# Surrogate-model predictions for real and hypothetical materials (not calculations)

Calculations on U2O5 [P21] with ML-HSE06+D3 yield a formation energy per atom of -3.40 eV atom⁻¹.
Calculations on the point defect Sn_In in In4AsP3 [I-42m] with ML-hybrid DFT (HSE06) (remark: further charges may be stable) yield an ε(+/0) − Ev of 1.14 eV.
Calculations on La4RhAu3 [Pmm2] with ML-DFT (r2SCAN) yield a compression modulus of 70 GPa.
Calculations on amorphous 68SiO2·32ZrO2 with ML-DFT (r2SCAN) (remark: a learned potential made the glass) yield a static dielectric constant of 7.09.
Calculations on MoP2O7 [C2] with ML-hybrid DFT (HSE06) yield a high-frequency dielectric constant of 3.18.
Calculations on the point defect Cr_Nb in 1:2 ordered perovskite Ba3MgNb2O9 with ML-hybrid DFT (HSE06) (remark: further charges may be stable) yield an ε(+/0) − Ev of 0.98 eV.
Calculations on the (101) surface of Cr2Se3 [C2/m] with ML-DFT (r2SCAN) yield a DFT-r2SCAN H2O adsorption energy of -0.75 eV.
With ML-hybrid DFT (HSE06), we obtain for BaSnGeO5 [C2/c] an estimated E_gap of 4.04 eV.
Calculations on Ca6Au2In [Immm] with ML-DFT (r2SCAN) yield a compression modulus of 32.9 GPa.
Calculations on a-Al0.81Zr0.12Si0.07O0.732N0.575 with ML-DFT (r2SCAN) (remark: a learned potential made the glass) yield a static dielectric constant of 11.3.
With ML-r2SCAN+rVV10, we obtain for Th3Sc3Zr4Ni7Pd3Pb7Ge3 [P3m1] a compression modulus of 119 GPa.
Calculations on the (110) surface of ReSi8GeP6Ir3 [Pbcn] with ML-DFT (r2SCAN) yield a surface energy σ of 1.66 J m-2.